EuSr2O2S2 (#12); ML-r²SCAN; L*: 40.6
Pt2AgYAs2 (#187); ML-r²SCAN; L*: 70.6
Ni2ScLa (#38); ML-r²SCAN; L*: 78.7
TiMg2Ni6 (#123); ML-r²SCAN; L*: 82.9
Mg2FeAu6 (C2/m); ML-r²SCAN; L*: 85.5
Ni5Pt (P4/mmm); ML-r²SCAN; L*: 86.9
AlGaPdNi (#99); ML-r²SCAN; L*: 67.6
Ta3Nb3Pt2 (Pmm2); ML-r²SCAN; L*: 84.2
Ba11Mg17Ga2Ag7Sn7 (P3); ML-r²SCAN; L*: 78.0
ordered Ba1.5Sr0.5Si (#11); ML-r²SCAN; L*: 72.3
BiCr (#148); ML-r²SCAN; L*: 77.0
Sr8Ca6Yb3O15 (P-3m1); ML-r²SCAN; L*: 38.2
Bi3Pd5 (#55); ML-r²SCAN; L*: 81.3
Ca2PdIr4Si3 (P-4m2); ML-r²SCAN; L*: 78.6
PdCo2Nb2 (#10); ML-r²SCAN; L*: 80.2
Au4Zn2AlMn2Hf4 (#5); ML-r²SCAN; L*: 77.6
Zn3Co9AgSb4Au3 (#15); ML-r²SCAN; L*: 77.5
Mo3RbS3 (#176); ML-r²SCAN; L*: 66.0
In8PdLa2 (#123); ML-r²SCAN; L*: 86.5
Ba2BiAl (P4/mmm); ML-r²SCAN; L*: 71.6
BiRu2La5 (#140); ML-r²SCAN; L*: 77.9
Al4AuBa3 (#59); ML-r²SCAN; L*: 75.1
Sr2TiAg2 (P213); ML-r²SCAN; L*: 79.7
Pt21OsNi14Zr8 (#25); ML-r²SCAN; L*: 80.7
Rh6Ag4Zn10ScCa (#111); ML-r²SCAN; L*: 79.2
Si2Ge (I4/mmm); ML-r2SCAN+rVV10; L*: 72.4
ordered In0.2Al0.8 (#139); ML-r²SCAN; L*: 95.6
Ti2Ag2Fe2GeSi (P-4m2); ML-r²SCAN; L*: 75.3
RhTa2B2 (#127); ML-r²SCAN; L*: 75.7
Bi7CoIn3La2 (#3); ML-r2SCAN+rVV10; L*: 82.3
SnIn2AgSr (#160); ML-r²SCAN; L*: 81.7
Al2Ba3 (#190); ML-r²SCAN; L*: 74.2